Approximate values from a learned model for real and hypothetical materials

ML-r2SCAN+rVV10 run on In4As3Pb2C3O3F29 in C2 finished: shear modulus of elasticity = 14.7 GPa
ML-r2SCAN run on ReNa4O4N in Immm finished: shear modulus of elasticity = 32.5 GPa
ML-PBEsol run on Sc3Ga in P63/mmc finished: shear modulus of elasticity = 39.4 GPa
ML-r2SCAN run on Fe3Co2Al3 in P4/mmm finished: shear modulus of elasticity = 98 GPa
ML-r2SCAN run on AlZn3Li in Cmcm finished: shear modulus of elasticity = 41.8 GPa
ML-r2SCAN run on SrAu2Cr4O16 in C2/m finished: shear modulus of elasticity = 13.2 GPa
ML-r2SCAN+rVV10 run on Rh3Ni5Co2Mg5Li5 in Imm2 finished: shear modulus of elasticity = 49 GPa
ML-r2SCAN run on CuRuP2O8 in P21/m finished: shear modulus of elasticity = 43.8 GPa
ML-r2SCAN+U run on WHg3NiO7 in P-1 finished: shear modulus of elasticity = 26.2 GPa
ML-r2SCAN run on AgPd3Hf4Ti8Te24 in P-31m finished: shear modulus of elasticity = 19.9 GPa
ML-r2SCAN run on WMoB4 in Pmmn finished: shear modulus of elasticity = 249 GPa
ML-r2SCAN run on Sn2OsCoNb2 in R-3m finished: shear modulus of elasticity = 65 GPa